FrFeMo$_2$O$_8$ (space group P$\bar{3}$), (12$\bar{3}$0) surface, from the bulk band edges | ML-r2SCAN+U | ionization potential (IP): 8.11 eV
NbPO$_5$ (niobium oxide phosphate) (space group C2/c), (110) surface, from the bulk band edges | ML-HSE06 | ionization potential (IP): 10.47 eV
Zn$_5$O$_4$S (space group Cmc2$_1$), (110) surface, from the bulk band edges | ML-r²SCAN | ionization potential (IP): 6.28 eV
MgTiMn$_2$Cu$_3$S$_7$ (space group Pnma), (010) surface, from the bulk band edges | ML-r²SCAN | ionization potential (IP): 5.28 eV